# Neural-network predictions for possibly hypothetical materials (not first-principles results)

crystal & symmetry & case & method & remark & result \\
\hline
stibiocolumbite (NbSbO₄) & - & H interstitial & ML-HSE06 & further charges may be stable & (0/+) thermodynamic transition level above the valence band edge 3.11 eV \\
Mg₃CoFeS₅ & P1 & - & ML-r2SCAN and r2SCAN+rVV10 & - & static dielectric constant ε0 8.7 \\
Cu₂NiSiO₄ & P2/m & - & ML-r2SCAN+U, with HSE06's ε∞ & - & static dielectric constant ε0 8.9 \\
Co(0001)/PdS₂ monolayer junction & - & - & ML-r2SCAN+rVV10 & - & work of separation without relaxation 2.22 J/m2 \\
Cu₅Si₃Sb₃P₂S₉ & P2₁ & at T = 300 K & ML-r²SCAN & - & lattice thermal conductivity κl in the absence of isotopic disorder 2.48 W m⁻¹ K⁻¹ \\
BaSnO3/Ca0.5Pb0.5ZrO3 on BiScO3(001) & - & - & an ML model of a dielectric-dependent hybrid + SOC & this method failed a lab check & conduction-band offset (Ca₀.₅Pb₀.₅ZrO₃ minus BaSnO₃) 2.49 eV \\
La3ScO6 & Ia-3 & neutral Sc vacancy, Sc-rich & ML-r²SCAN & - & formation energy 12.19 eV \\
amorphous SiO₂/HfO₂ with a mixed-oxide dipole layer (75% Zr, 25% V) & - & - & ML-r²SCAN & a learned potential made the glass; this method failed a lab check; the HfO2 is largely crystalline & shift in threshold voltage -0.144 V \\